Estimates for ideal, clean interfaces

{"formula": "film of cubic YPt₃ (111) on fcc Ac (110)", "xc": "estimated r²SCAN+rVV10", "work of separation per unit area [J/m^2]": 2.8}
{"formula": "K(110) on SiO2(110) (rutile structure)", "xc": "estimated r²SCAN+rVV10", "remark": "this method failed a lab check: a work of adhesion's change between two substrates", "interface separation energy [J/m^2]": 0.9}
{"formula": "film of tetragonal WSi₂ (001) on hexagonal ZnS (10-10)", "xc": "estimated r²SCAN+rVV10", "remark": "this method failed a lab check: work of separation", "work of separation per unit area [J/m^2]": 1.2}
{"formula": "film of β′-NbRu (111) on fluorite-type PtIn₂ (110)", "xc": "estimated r²SCAN+rVV10", "work of separation per unit area [J/m^2]": 3.1}
{"formula": "film of cubic YSb (100) on orthorhombic BaAg₂ (011)", "xc": "estimated r²SCAN+rVV10", "work of separation per unit area [J/m^2]": 0.9}
{"formula": "F-43m GaN(110) on Pnma SrZnO2(001)", "xc": "estimated r²SCAN+rVV10", "work of separation per unit area [J/m^2]": 2}
{"formula": "film of tetragonal TaP (001) on cubic SrO (100)", "xc": "estimated r²SCAN+rVV10", "remark": "this method failed a lab check: work of separation", "work of separation per unit area [J/m^2]": 1.5}
{"formula": "film of fluorite-type NiSi₂ (111) on hexagonal PrBr₃ (10-10)", "xc": "estimated r²SCAN+rVV10", "remark": "this method failed a lab check: work of separation", "work of separation per unit area [J/m^2]": 0.2}
{"formula": "In₂O₃ (11−20) (corundum type) covered by CuPd (110)", "xc": "estimated r²SCAN+rVV10", "remark": "this method failed a lab check: a work of adhesion's change between two substrates", "interface separation energy [J/m^2]": 1.5}
{"formula": "Pnma HfSi(110) on I41md TaAs(103)", "xc": "estimated r²SCAN+rVV10", "work of separation per unit area [J/m^2]": 2.4}
{"formula": "fluorite-structured BaF₂ (110) covered by Sr (111)", "xc": "estimated r²SCAN+rVV10", "remark": "this method failed a lab check: a work of adhesion's change between two substrates", "interface separation energy [J/m^2]": 0.5}
{"formula": "P-6m2 MoP(0001) on Pm-3m TbHg(100)", "xc": "estimated r²SCAN+rVV10", "work of separation per unit area [J/m^2]": 3.8}
{"formula": "film of α-CdP₂ (010) on orthorhombic BaBr₂ (100)", "xc": "estimated r²SCAN+rVV10", "work of separation per unit area [J/m^2]": 0.6}
{"formula": "film of orthorhombic Ir₂Si (100) on tetragonal TiAl₃ (001)", "xc": "estimated r²SCAN+rVV10", "work of separation per unit area [J/m^2]": 5.5}
{"formula": "film of cubic BaS (100) on orthorhombic GeSe (100)", "xc": "estimated r²SCAN+rVV10", "work of separation per unit area [J/m^2]": 0.5}
{"formula": "film of hexagonal K₃Sb (0001) on trigonal Pr₂O₂Se (0001)", "xc": "estimated r²SCAN+rVV10", "work of separation per unit area [J/m^2]": 0.3}
{"formula": "Fm-3m Rh(110) on Pnma CaTiO3(100)", "xc": "estimated r²SCAN+rVV10", "remark": "this method failed a lab check: work of separation", "work of separation per unit area [J/m^2]": 1.6}
{"formula": "film of cubic InP (100) on sulvanite-type Cu₃TaTe₄ (100)", "xc": "estimated r²SCAN+rVV10", "work of separation per unit area [J/m^2]": 1}
{"formula": "film of rhombohedral Pd₂₀Te₇ (11-20) on antifluorite Na₂O (111)", "xc": "estimated r²SCAN+rVV10", "remark": "this method failed a lab check: work of separation", "work of separation per unit area [J/m^2]": 0.7}
{"formula": "P6/mmm TaB2(10-11) on Pm-3m YPd3(100)", "xc": "estimated r²SCAN+rVV10", "work of separation per unit area [J/m^2]": 3.4}
{"formula": "film of AuCu3-type TmIn₃ (111) on hexagonal MoS₂ (0001)", "xc": "estimated r²SCAN+rVV10", "remark": "this method failed a lab check: work of separation", "work of separation per unit area [J/m^2]": 0.7}
{"formula": "fluorite-structured CeO₂ (111) covered by Sr (111)", "xc": "estimated r²SCAN+rVV10", "remark": "this method failed a lab check: a work of adhesion's change between two substrates", "interface separation energy [J/m^2]": 1.9}
{"formula": "film of rhombohedral KErS₂ (0001) on orthorhombic Sr₃As₄ (010)", "xc": "estimated r²SCAN+rVV10", "work of separation per unit area [J/m^2]": 0.6}
{"formula": "film of hexagonal NbB₂ (11-20) on tetragonal Pt₃Ge (101)", "xc": "estimated r²SCAN+rVV10", "work of separation per unit area [J/m^2]": 3.9}